Estimated by a model fitted to DFT

At the ML-r2SCAN+rVV10 level, a fcc Pt(100)/orthorhombic PtGeSe(010) stack (remark: this method failed a lab check: work of separation) shows an interface separation energy of 2.3 J m⁻².